1. Sr2MnN3 in P-1: ML-r2SCAN meta-GGA total IR intensity 6417 km/mol